Rough figures, taken from calculations and perturbed at random

approximate HSE06 gives the (C_Ga + F_i) complex in hexagonal gallium(III) nitride (remark: C_Ga–F_i(+2) can rearrange into a lower defect; C_Ga–F_i can rearrange into a lower defect; F_i can rearrange into a lower defect) a pair binding energy (isolated defects minus complex) for C_Ga¹⁺ + F_i¹⁺ ⇌ (C_Ga-F_i)²⁺ of 0.84 eV. approximate HSE06 predicts that the (Bi_Si + Sn_Si) complex in diamond cubic silicon (space group No. 227) has a pair binding energy (isolated defects minus complex) for neutral pair from neutral constituents of 0.12 eV. approximate HSE06 predicts that the (Sc_Al + Zr_Al) complex in 2H-aluminum nitride has a pair binding energy (isolated defects minus complex) for Sc_Al⁰ + Zr_Al⁰ ⇌ (Sc_Al-Zr_Al)⁰ of 0.28 eV. approximate HSE06 predicts that S on O's site next to Ta on Hf's site in monoclinic HfO2 (space group P21/c) (remark: a level of S_O–Ta_Hf may be missing) has a pair binding energy (isolated defects minus complex) for S_O⁰ + Ta_Hf⁰ ⇌ (S_O-Ta_Hf)⁰ of 0.25 eV. approximate HSE06 predicts that the (O_N + O_N) complex in hexagonal boron nitride (remark: the host may rearrange around O_N–O_N(-2)) has a pair binding energy (isolated defects minus complex) for O_N¹⁻ + O_N¹⁻ ⇌ (O_N-O_N)²⁻ of 2.93 eV. approximate HSE06 predicts that P on Si's site next to a vacancy of C in 4H-SiC (space group P63mc) has a pair binding energy (isolated defects minus complex) for P_Si¹⁺ + V_C¹⁺ ⇌ (P_Si-V_C)²⁺ of 0.48 eV. approximate HSE06 gives the (La_Hf + Sc_Hf) complex in ordered Hf0.5Zr0.5O2 (space group No. 7) (an ordered alloy) a pair binding energy (isolated defects minus complex) for La_Hf¹⁻ + Sc_Hf¹⁻ ⇌ (La_Hf-Sc_Hf)²⁻ of -0.06 eV. approximate HSE06 gives the (Al_Zr + Hf_Zr) complex in monoclinic zirconium oxide a pair binding energy (isolated defects minus complex) for Fermi energy at mid-gap of -0.5 eV.